Estimated by a model fitted to DFT

{"compound": "tetragonal Mo3B2(100) with a bct In(101) overlayer", "method": "ML-estimated r²SCAN+rVV10", "work of separation per unit area [J/m^2]": 3.04}
{"compound": "orthorhombic YF3(010) with a rhombohedral ZnSnF6(01-12) overlayer", "method": "ML-estimated r²SCAN+rVV10", "work of separation per unit area [J/m^2]": 0.59}
{"compound": "cubic AlP(100) with an orthorhombic Bi2TeO6(010) overlayer", "method": "ML-estimated r²SCAN+rVV10", "work of separation per unit area [J/m^2]": 2.9}
{"compound": "chalcopyrite CuInTe2(001) with a cubic InAs(110) overlayer", "method": "ML-estimated r²SCAN+rVV10", "work of separation per unit area [J/m^2]": 0.81}
{"compound": "trigonal Ni2In3(01-11) with a NaCl-type InTe(111) overlayer", "method": "ML-estimated r²SCAN+rVV10", "work of separation per unit area [J/m^2]": 1.17}
{"compound": "hexagonal YSF(10-10) with a hexagonal TlInS2(10-12) overlayer", "method": "ML-estimated r²SCAN+rVV10", "work of separation per unit area [J/m^2]": 0.8}
{"compound": "B32 LiGa(110) with a cubic HfW2(110) overlayer", "method": "ML-estimated r²SCAN+rVV10", "work of separation per unit area [J/m^2]": 3.17}
{"compound": "trigonal SrZn2P2(0001) with a cubic ScSb(100) overlayer", "method": "ML-estimated r²SCAN+rVV10", "remark": "this method failed a lab check: work of separation", "work of separation per unit area [J/m^2]": 0.79}
{"compound": "cubic PtAl(110) with a cubic Ta3Al2C(100) overlayer", "method": "ML-estimated r²SCAN+rVV10", "work of separation per unit area [J/m^2]": 3.82}
{"compound": "Im-3m Fe(100) on Fm-3m GeTe(100)", "method": "ML-estimated r²SCAN+rVV10", "remark": "this method failed a lab check: work of separation", "work of separation per unit area [J/m^2]": 2.91}
{"compound": "orthorhombic InOF(100) with a tetragonal AgAlS2(110) overlayer", "method": "ML-estimated r²SCAN+rVV10", "work of separation per unit area [J/m^2]": 2.02}
{"compound": "Cmcm YGe3(001) on R-3m Ge4As2Te7(0001)", "method": "ML-estimated r²SCAN+rVV10", "remark": "this method failed a lab check: work of separation", "work of separation per unit area [J/m^2]": 0.77}
{"compound": "D03 Fe3Si(111) with a rhombohedral Y2C(0001) overlayer", "method": "ML-estimated r²SCAN+rVV10", "work of separation per unit area [J/m^2]": 2.78}
{"compound": "Imma Zn2SnO4(001) [spinel (100)] on F-43m CuI(100)", "method": "ML-estimated r²SCAN+rVV10", "work of separation per unit area [J/m^2]": 0.94}
{"compound": "1T-PtTe2(0001) with a cubic VN(100) overlayer", "method": "ML-estimated r²SCAN+rVV10", "work of separation per unit area [J/m^2]": 0.79}
{"compound": "Pa-3 CuS2(100) on P4/nmm PrOBr(001)", "method": "ML-estimated r²SCAN+rVV10", "remark": "this method failed a lab check: work of separation", "work of separation per unit area [J/m^2]": 0.49}
{"compound": "hexagonal CaAgAs(10-10) with a SnSe(010) (Cmcm) overlayer", "method": "ML-estimated r²SCAN+rVV10", "work of separation per unit area [J/m^2]": 0.89}
{"compound": "tetragonal Na2HgO2(001) with a cubic CsPbF3(100) overlayer", "method": "ML-estimated r²SCAN+rVV10", "work of separation per unit area [J/m^2]": 0.47}
{"compound": "wurtzite-stannite Cu2CdSiSe4(010) with a rhombohedral NaLuS2(0001) overlayer", "method": "ML-estimated r²SCAN+rVV10", "work of separation per unit area [J/m^2]": 0.36}
{"compound": "tetragonal BaZrN2(001) with a bcc Cr(100) overlayer", "method": "ML-estimated r²SCAN+rVV10", "remark": "this method failed a lab check: work of separation", "work of separation per unit area [J/m^2]": 1.14}
{"compound": "hexagonal close-packed Lu(10-10) with a trigonal HfTe2(0001) overlayer", "method": "ML-estimated r²SCAN+rVV10", "work of separation per unit area [J/m^2]": 1.71}
{"compound": "SiO2(110) (I-42d) with an orthorhombic Cd2GeAs4(001) overlayer", "method": "ML-estimated r²SCAN+rVV10", "work of separation per unit area [J/m^2]": 1.03}
{"compound": "trigonal MgCl2(0001) with an ε-Ni3N(0001) overlayer", "method": "ML-estimated r²SCAN+rVV10", "remark": "this method failed a lab check: work of separation", "work of separation per unit area [J/m^2]": 0.32}
{"compound": "Au(001) on Sc-ended ScB2(11−21) (aluminium diboride structure)", "method": "ML-estimated r²SCAN+rVV10", "remark": "this method has passed no lab check, and failed one on pairs that react", "interface separation energy [J/m^2]": 2.73}